Surrogate-model predictions

| Compound | Symmetry | Case | Theory | Remark | Result |
|---|---|---|---|---|---|
| monoclinic HfO$_2$ | P2$_1$/c | Nb replacing Hf neighboring vanadium at an interstitial site | surrogate HSE06 hybrid DFT | - | pair binding energy for Nb$_{Hf}^{0}$ + vanadium$_{i}^{+}$ -> (Nb$_{Hf}$–vanadium$_{i}$)$^{+}$ (isolated defects minus complex) 0.53 eV |
| 4H-SiC | P6$_3$mc | (Al$_{Si}$–Na$_{i}$) defect complex | ML-estimated HSE06 hybrid DFT | - | pair binding energy for neutral defects (isolated defects minus complex) 3.61 eV |
| hexagonal GaN | - | (Te$_{N}$–Zn$_{Ga}$) defect complex | ML-estimated HSE06 hybrid DFT | shallow levels aren't counted | (+/0) donor level above the valence band 0.87 eV |
| diamond cubic Si | Fd-3m | As on Si's site next to interstitial Be | ML-predicted HSE06 hybrid DFT | - | pair binding energy for As$_{Si}^{+}$ + Be$_{i}^{0}$ -> (As$_{Si}$–Be$_{i}$)$^{+}$ (isolated defects minus complex) 0.29 eV |
| B1 N1 | F-43m | (V$_{B}$–Li$_{i}$) defect complex | ML-estimated HSE06 hybrid DFT | - | pair binding energy for V$_{B}^{-}$ + Li$_{i}^{+}$ -> (V$_{B}$–Li$_{i}$)$^{0}$ (isolated defects minus complex) 3.63 eV |
| HfZrO4 | Pc | Ti on Hf's site next to W on Hf's site, an ordered alloy | ML-estimated HSE06 hybrid DFT | - | pair binding energy for Ti$_{Hf}^{-}$ + W$_{Hf}^{-}$ -> (Ti$_{Hf}$–W$_{Hf}$)$^{2-}$ (isolated defects minus complex) -0.01 eV |
| Al2O3 | C2/m | Ta migration by the interstitial mechanism, θ-phase, charge +5 | ML-estimated r2SCAN meta-GGA | - | migration barrier 2.45 eV |
| monoclinic ZrO$_2$ | P2$_1$/c | (Be$_{Zr}$–N$_{i}$) defect complex | ML-predicted HSE06 hybrid DFT | - | pair binding energy for Fermi level at the host's own trapped hole's level (isolated defects minus complex) 2.41 eV |
| C-type Y$_2$O$_3$ | - | (Mg$_{Y}$–Si$_{O}$) defect complex | ML-predicted HSE06 hybrid DFT | shallow levels aren't counted | (2-/3-) triple acceptor level above the valence band 4.41 eV |
| MgO | Fm-3m | Al on Mg's site next to interstitial Ni | ML-HSE06 hybrid DFT | - | pair binding energy for neutral defects (isolated defects minus complex) 0.46 eV |
| O1 Zn1 | P6$_3$mc | C$_{i}$ diffusion, wurtzite, q = -2 | ML-estimated r2SCAN meta-GGA | - | migration barrier 1.4 eV |
| β-Ga$_2$O$_3$ | C2/m | (H$_{i}$–Li$_{i}$) defect complex | ML-predicted HSE06 hybrid DFT | shallow levels aren't counted | (2+/0) transition level above the valence band 4.06 eV |
| diamond-cubic Ge | - | (S$_{Ge}$–O$_{i}$) defect complex | surrogate HSE06 hybrid DFT | shallow levels aren't counted | (+/0) donor level above the valence band 0.3 eV |
| Ge1 O2 | P4$_2$/mnm | interstitial vanadium diffusion, rutile, q = +1 | ML-HSE06 hybrid DFT | - | migration barrier 1.05 eV |
| S1 Zn1 | F-43m | Ge$_{i}$ diffusion, zinc-blende, q = 0 | ML-estimated HSE06 hybrid DFT | - | migration barrier 0.8 eV |